Machine-learning estimates, not calculations

With ML-r2SCAN+rVV10, we obtain for R-3m SrCN2(01-12) deposited on Pnma GdScO3(001) a W_sep of 1.4 J m⁻².
With ML-r2SCAN+rVV10, we obtain for P4/mmm BaNb7O9(001) deposited on P6/mmm TaB2(10-11) a W_sep of 1.3 J m⁻².
Calculations on Pm-3m LaZn(110) on F-43m ScNiBi(110) with ML-r2SCAN+rVV10 (remark: this method failed a lab check: work of separation) yield a W_sep of 2 J m⁻².
With ML-r2SCAN+rVV10, we obtain for P4/nmm BiOCl(001) deposited on I4/mcm SrS2(112) a W_sep of 0.4 J m⁻².
Calculations on P63/mmc Zr(10-11) on Imma Zn2SnO4(001) [spinel (100)] with ML-r2SCAN+rVV10 (remark: this method failed a lab check: work of separation) yield a W_sep of 4.1 J m⁻².
With ML-r2SCAN+rVV10, we obtain for P63/mmc Be(0001) on P3121 GaPO4(0001) (remark: this method failed a lab check: work of separation) a W_sep of 1.8 J m⁻².
Calculations on 6H SiC(10-10) deposited on Pnma Sr2Ge(100) with ML-r2SCAN+rVV10 yield a W_sep of 2 J m⁻².
With ML-r2SCAN+rVV10, we obtain for Pm-3m Pd3Sn(100) deposited on P63/mcm Sc5Ge3(10-10) a W_sep of 4 J m⁻².